Machine-learning estimates, not calculations

{"formula": "hafnon (HfSiO4)", "case": "copper replacing a hafnium atom next to strontium replacing a hafnium atom", "xc": "surrogate HSE06", "defect-pair binding energy for Cu_Hf(-1) + Sr_Hf(-2) → Cu_Hf–Sr_Hf(-3) [eV]": 0.08}
{"formula": "MgO", "sg": "Fm-3m", "case": "Ba migration by the vacancy mechanism, rock-salt, on Mg's site, paired with a vacancy of Mg, charge -2", "xc": "ML-predicted HSE06", "activation energy for migration [eV]": 2.75}
{"formula": "wurtzite ZnO", "sg": "P63mc", "case": "N_i interstitial beside Re replacing a Zn atom", "xc": "surrogate HSE06", "binding energy evaluated at the conduction band's bottom [eV]": 1.37}
{"formula": "monoclinic ZrO2", "case": "Li at an interstitial site adjacent to one H atom in an interstitial position", "xc": "ML-predicted HSE06", "remark": "shallow levels aren't counted", "thermodynamic charge transition level (+2/0) from the valence band [eV]": 3.71}
{"formula": "zinc-blende InP", "sg": "F-43m", "case": "Be_i interstitial paired with a Mn atom at an interstitial site", "xc": "ML-estimated HSE06", "pair binding energy at total charge +2 [eV]": 0.29}
{"formula": "GeO2", "case": "0 state of O-site S with an adjacent O vacancy, rutile", "xc": "ML-predicted r2SCAN", "migration enthalpy [eV]": 3.62}
{"formula": "zinc-blende GaP", "case": "single C atom replacing Ga adjacent to the Cl_P substitutional defect", "xc": "ML-estimated HSE06", "complex binding energy, C_Ga(-1) + Cl_P(0) → C_Ga–Cl_P(-1) [eV]": 1.7}
{"formula": "beta-Si3N4", "sg": "P63/m", "case": "O_N-Zr_Si complex", "xc": "ML-estimated HSE06", "remark": "shallow levels aren't counted", "-1/-3 level below the conduction band minimum [eV]": 1.14}
{"formula": "bulk 2H-MoS2", "case": "Ti on Mo's site next to interstitial F", "xc": "ML-estimated HSE06", "binding energy (attraction positive) for Ti_Mo(-2) + F_i(-1) → Ti_Mo–F_i(-3) [eV]": -0.66}
{"formula": "2H-WSe2", "sg": "P63/mmc", "case": "N on Se's site next to Sr on W's site", "xc": "ML-estimated HSE06", "pair binding energy for a Fermi level at the valence band's top [eV]": 0.94}
{"formula": "anatase TiO2", "case": "interstitial Sb atom in charge state +1", "xc": "estimated r2SCAN", "migration enthalpy [eV]": 1.06}
{"formula": "cuprite Cu2O", "case": "Ru interstitial with charge +3", "xc": "ML-predicted r2SCAN", "migration barrier [eV]": 1.07}